Estimated by a model fitted to DFT

When chalcopyrite CaGeN2(001) covered by tetragonal TiAl(001) is calculated with surrogate r2SCAN+rVV10 (remark: this method failed a lab check: work of separation), the work of separation is 4.44 J/m².
We ran surrogate r2SCAN+rVV10 on rhombohedral RbLuO2(10-14) covered by WC-type ZrTe(10-10) (remark: this method failed a lab check: work of separation) and found that its work of separation is 0.42 J/m².
We ran surrogate r2SCAN+rVV10 on orthorhombic K2Se3(110) covered by hexagonal Si3N4(0001) and found that its work of separation is 1.14 J/m².
We ran surrogate r2SCAN+rVV10 on trigonal SrMg2N2(0001) covered by body-centered cubic Mo(110) (remark: this method failed a lab check: work of separation) and found that its work of separation is 1.93 J/m².
We ran surrogate r2SCAN+rVV10 on rhombohedral double perovskite Ba2BiSbO6(10-14) covered by half-Heusler ZrCoBi(110) and found that its work of separation is 2.08 J/m².
We ran surrogate r2SCAN+rVV10 on hexagonal InGaO3(0001) covered by rhombohedral B13C2(0001) (remark: this method failed a lab check: work of separation) and found that its work of separation is 3.18 J/m².
We ran surrogate r2SCAN+rVV10 on cubic ZnS(110) covered by B2 NdZn(100) (remark: this method failed a lab check: work of separation) and found that its work of separation is 1.95 J/m².
When tetragonal TiAl3(112) covered by tetragonal NbRu(101) is calculated with surrogate r2SCAN+rVV10, the work of separation is 4.13 J/m².
When cubic LaH2(110) covered by 1T-PtTe2(0001) is calculated with surrogate r2SCAN+rVV10, the work of separation is 1.15 J/m².
When Cmcm Pd3Te2(010) on Fd-3m Ge(100) is calculated with surrogate r2SCAN+rVV10 (remark: this method failed a lab check: work of separation), the work of separation is 2.44 J/m².
When trigonal InSiTe3(0001) covered by rhombohedral KLaO2(0001) is calculated with surrogate r2SCAN+rVV10, the work of separation is 0.46 J/m².
When the interface between Tl(0001) and B-ended MgB2(10−14) is calculated with surrogate r2SCAN+rVV10 (remark: this method has passed no lab check, and failed one on pairs that react), the work of separation is 1.13 J/m².
When cubic Cs2TeCl6(110) covered by MgCu2-type HfMo2(110) is calculated with surrogate r2SCAN+rVV10 (remark: this method failed a lab check: work of separation), the work of separation is 2.21 J/m².
We ran surrogate r2SCAN+rVV10 on Pm-3m FeNi3(111) on R-3m Cs2O(0001) (remark: this method failed a lab check: work of separation) and found that its work of separation is 0.67 J/m².
When cubic AlAs(110) covered by trigonal Zr5Te6(11-20) is calculated with surrogate r2SCAN+rVV10 (remark: this method failed a lab check: work of separation), the work of separation is 0.96 J/m².
We ran surrogate r2SCAN+rVV10 on Im-3m Nb(110) on P-3m1 SnS2(0001) (remark: this method failed a lab check: work of separation) and found that its work of separation is 3.5 J/m².